According to ML-PBE0, Ba$_3$Ga$_4$SiO$_{14}$ (space group P-42m) has an estimated band gap E$_g$ of 5.51 eV. At the ML-HSE06 level, (Se$_6$H$_{16}$O$_2$N$_2$)(HI$_2$O$_6$)(IO$_3$) (space group P2$_1$) shows an estimated band gap E$_g$ of 3.84 eV. At the ML-GW (G0W0 from r2SCAN) level, Al$_4$Sn$_3$O$_{12}$ (space group P-1) shows an estimated band gap E$_g$ of 5.24 eV. At the ML-HSE06 level, LiScTe2 (space group P-6m2) shows an estimated band gap E$_g$ of 1.07 eV.